Estimates, from a fitted model

# ML-estimated energy gap [electron-volts]; ML-estimated shear modulus [GPa]; ML-estimated high-frequency dielectric constant
SiSbS3 (R-3): 1.9, 14, 7.8
GaAs$_{0.86}$P$_{0.14}$: 1.6, 48, 10.6
iridium molybdenum oxide (IrMoO$_4$): 1.0, 90, 9.1
MnGeTe$_2$: 0.67, 19, 19.2
RbGe$_8$Te$_2$PSe$_9$: 1.6, 12, 8.5
NaZn$_4$B$_3$O$_9$: 2.5, 32, 2.79
zinc iron bromide (ZnFeBr$_4$): 3.7, 9, 3.58
Eu3.2Gd0.8TiSe4O4: 0.75, 36, 8.0
Ag$_2$Ge$_{0.9}$Sn$_{0.1}$S$_2$Se: 1.7, 14, 7.1
Bi$_3$InGe$_2$Se$_8$: 0.73, 20, 16.8
SnS$_{0.2}$O$_{1.8}$: 3.0, 69, 4.17
Li$_{0.6}$Zn$_{0.5}$Ga$_{0.5}$Ge$_{1.4}$N$_3$: 3.4, 90, 4.71
AlAs$_{0.48}$Sb$_{0.52}$: 1.7, 36, 9.2
calcium zinc oxide (Ca$_{0.3}$Zn$_{0.7}$O): 3.8, 34, 3.45
Cs$_2$AgBiBr$_{5.91}$I$_{0.09}$: 2.2, 9, 4.80
Te0.01W0.99O3: 2.8, 90, 5.6
K$_{1.96}$Rb$_{0.04}$In$_3$CuSe$_6$: 1.6, 13, 5.4
cesium nickel selenide (Cs$_2$NiSe$_8$): 1.2, 8.0, 6.6
Si$_{0.99}$In$_{0.01}$Se$_2$: 1.7, 7.3, 4.97
trigonal FeBr$_{0.02}$I$_{1.98}$ (No. 164): 4.9, 10, 4.95
K$_3$Na$_3$Te$_2$O$_7$: 3.9, 18, 2.87
indium copper selenide (In$_{1.5}$Cu$_{0.7}$Se$_{2.3}$): 1.2, 19, 7.6
Zn(PO$_2$)$_2$: 5.3, 23, 3.07
rubidium rhenium iodide (Rb$_2$ReI$_6$): 1.5, 6.1, 4.73